Estimated by a model fitted to DFT

Fd-3m Bi2Ir2O7(100) on R-3 BaSnF6(01-12)
functional: ML-r2SCAN+rVV10
remark: this method failed a lab check: work of separation
work of separation: 0.51 J m⁻²

orthorhombic ZrSi2(010) grown on cubic LiGa(111)
functional: ML-r2SCAN+rVV10
work of separation: 1.84 J m⁻²

cubic Mo(100) grown on monoclinic Ga4GeO8(001)
functional: ML-r2SCAN+rVV10
remark: this method failed a lab check: work of separation
work of separation: 2.87 J m⁻²

hexagonal PtSn(10-11) grown on cubic Au(110)
functional: ML-r2SCAN+rVV10
work of separation: 2.31 J m⁻²

Fm-3m TbAs(100) on Pa-3 PtAs2(100)
functional: ML-r2SCAN+rVV10
remark: this method failed a lab check: work of separation
work of separation: 1.39 J m⁻²

cubic Cu(110) grown on rhombohedral CaPtF6(01-12)
functional: ML-r2SCAN+rVV10
remark: this method failed a lab check: work of separation
work of separation: 1.08 J m⁻²

hexagonal VP(10-10) grown on cubic ScPt(110)
functional: ML-r2SCAN+rVV10
work of separation: 2.31 J m⁻²

tetragonal Pt2Si(101) grown on monoclinic Ir4Si5(001)
functional: ML-r2SCAN+rVV10
work of separation: 3.21 J m⁻²

cubic AlAs(100) grown on trigonal Te(10-10)
functional: ML-r2SCAN+rVV10
work of separation: 1.04 J m⁻²

hexagonal Hf5Si3(0001) grown on cubic Pt(100)
functional: ML-r2SCAN+rVV10
work of separation: 6.39 J m⁻²

Pm-3m Cu3Au(100) on P-3m1 Ta2C(0001)
functional: ML-r2SCAN+rVV10
work of separation: 4.74 J m⁻²

trigonal HfTe2(0001) grown on hexagonal ScTe(10-10)
functional: ML-r2SCAN+rVV10
work of separation: 0.24 J m⁻²

hexagonal Cd(10-10) grown on orthorhombic Sn2S3(001)
functional: ML-r2SCAN+rVV10
remark: this method failed a lab check: work of separation
work of separation: 0.45 J m⁻²

CuAu(101)/SnO(001) interface
functional: ML-r2SCAN+rVV10
remark: this method failed a lab check: a work of adhesion's change between two substrates
work of separation: 1.01 J m⁻²

Pnma NiGe(101) on I-42d CuInSe2(101)
functional: ML-r2SCAN+rVV10
remark: this method failed a lab check: work of separation
work of separation: 1.32 J m⁻²

Pnnm CuSe2(101) on P6/mmm LaGa2(10-12)
functional: ML-r2SCAN+rVV10
work of separation: 2.5 J m⁻²